Estimates from a network trained on simulations for real and hypothetical materials (not calculations):

According to ML-r2SCAN+rVV10, YH$_{2}$ (110) [Fm$\bar{3}$m] deposited on MgAl$_{2}$Se$_{4}$ (0001) [R$\bar{3}$m] (remark: this method failed a lab check) has a work of separation of 0.52 J/m².
According to ML-HSE06+SOC, the In$_{0.125}$Ga$_{0.875}$Sb/InAs$_{0.5625}$P$_{0.4375}$ heterojunction, pseudomorphic on GaAs$_{0.125}$P$_{0.875}$(001) (remark: this method failed a lab check) has a hole barrier from the first layer into the second of 1.13 eV.
At the ML-HSE06 level, C$_{6}$H$_{10}$Cl$_{2}$P$_{4}$ (P2$_{1}$/c) shows a predicted band gap of 4.34 eV.
According to ML-r2SCAN+rVV10, the (0001) SrBa$_{2}$As$_{2}$ surface (P$\bar{3}$m1) has an ionization energy of 2.21 eV.
At the ML-r2SCAN+rVV10 level, RuBrCl$_{6}$ (C2/c) shows a hole mass of 6.1 m_e.
At the ML-r2SCAN with HSE06 band edges level, AlN (000$\bar{1}$) covered by V$_{3}$Pd (remark: this method failed a lab check) shows an electron barrier of 2.18 eV.
According to ML-r²SCAN, Fe–Ta–Co metallic glass (39 at.% Fe, 32 at.% Ta and 29 at.% Co) (remark: a learned potential made the glass) has a formation energy of 0.09 eV/atom.
According to ML-r2SCAN+rVV10 with HSE06 band edges, Ru (0001) bonded to Bi$_{2}$O$_{3}$ (010) has an electron barrier of 1.17 eV.
According to ML-r2SCAN with HSE06 band edges, 3C-SiC (001) covered by AgZn (remark: this method failed a lab check) has an electron barrier of 0.48 eV.
At the ML-r2SCAN+D4 level, the (011) silicon monoarsenide surface (Pnma) shows a surface energy of 0.30 J/m2.
According to ML-r²SCAN, Ga$_{3}$IrTi$_{3}$ (C2/m) has a predicted band gap of 0.00 eV.
According to ML-HSE06+SOC, the In$_{0.125}$Ga$_{0.875}$As$_{0.125}$Sb$_{0.875}$/MgSe heterojunction, pseudomorphic on GaSb(001) (remark: this method failed a lab check) has a hole barrier from the first layer into the second of 2.26 eV.
According to ML-r²SCAN, actinium mononitride (P6$_{3}$mc) has a static permittivity of 17.1.
At the ML-HSE06+SOC level, Al0.8125Ga0.1875P/In0.9375Ga0.0625P on GaAs(001) (remark: this method failed a lab check) shows a hole barrier from the first layer into the second of -0.44 eV.
At the ML-r2SCAN with HSE06's shift level, amorphous Ta59Zn29Al12 oxide (remark: a learned potential made the glass; this method failed a lab check) shows a predicted Tauc gap of 4.77 eV.
According to ML-r²SCAN, GaPdEr (Pnma) (remark: 4f levels left out) has a predicted band gap of 0.00 eV.
At the ML-r²SCAN level, the (100) CuPdCaP$_{2}$ surface (I$\bar{4}$m2) shows an adsorption energy of F by r2SCAN of -1.69 eV.
According to ML-r2SCAN+rVV10, niobium monoarsenide (I4$_{1}$md) has a plasma frequency of 1.55 eV.
At the ML-r²SCAN level, AlZn3Sb7O22 (P3221) shows a mean electron mass of 0.28 m_e.
At the ML-r²SCAN level, Al$_{2}$Mn$_{5}$Si$_{3}$ (Pmmm) shows a shear modulus of 91 GPa.
According to ML-r2SCAN+rVV10, Ta (110) bonded to YVO$_{4}$ (110) (remark: this method failed a lab check) has a work of separation of 2.11 J/m².
At the ML-r2SCAN with hybrid band edges level, an a-Si$_{0.6}$Ge$_{0.4}$O$_{1.71}$N$_{0.19}$/Ge gate stack (remark: a learned potential made the glass; this method failed a lab check) shows an electron barrier of 2.87 eV.
According to ML-r²SCAN, gadolinium(III) sulfide (R$\bar{3}$c) has a mean lattice thermal conductivity with one isotope of each element at 300 K by the Boltzmann equation in r2SCAN of 4.5 W/(m K).
At the ML-r2SCAN with HSE06's shift level, amorphous Zr53Sr40La7 oxide (remark: a learned potential made the glass; this method failed a lab check) shows a predicted Tauc gap of 5.24 eV.